Surrogate-model predictions

## α-aluminium oxide, defect pair of Mo substituting for Al and Y substituting for Al (Mo_Al–Y_Al)
surrogate HSE06 hybrid DFT results
association energy for Mo_Al (q = -2) + Y_Al (q = 0) → (Mo_Al-Y_Al) (q = -2) (positive means attraction): 0.59 eV

## 4H-carborundum, defect pair of Bi substituting for C and a C vacancy defect (Bi_C–Vac_C)
ML-estimated HSE06 hybrid DFT results
association energy for Bi_C (q = -1) + Vac_C (q = -1) → (Bi_C-Vac_C) (q = -2) (positive means attraction): 2.81 eV

## elemental silicon, defect pair of substitutional N and a vanadium interstitial defect
ML-HSE06 hybrid DFT results
association energy for N_Si (q = -1) + vanadium_i (q = +1) → (N_Si-vanadium_i) (q = 0) (positive means attraction): 2.27 eV

## baddeleyite-type hafnium dioxide, defect pair of Al substituting for Hf and a Fe interstitial defect (Al_Hf–Fe_i)
estimated HSE06 hybrid DFT results
association energy for EF at the CBM (positive means attraction): 0.25 eV

## beta-Ga2O3 (C2/m), S on O's site next to interstitial N
ML-HSE06 hybrid DFT results
association energy for neutral defects (positive means attraction): -0.12 eV

## α-quartz silicon dioxide, defect pair of Mg substituting for Si and a Cr interstitial defect (Mg_Si–Cr_i)
estimated HSE06 hybrid DFT results
association energy for Mg_Si (q = 0) + Cr_i (q = +2) → (Mg_Si-Cr_i) (q = +2) (positive means attraction): 2.8 eV

## zinc(II) oxide, defect pair of F substituting for O and Si substituting for Zn (F_O–Si_Zn)
surrogate HSE06 hybrid DFT results
association energy for EF at the CBM (positive means attraction): -1.35 eV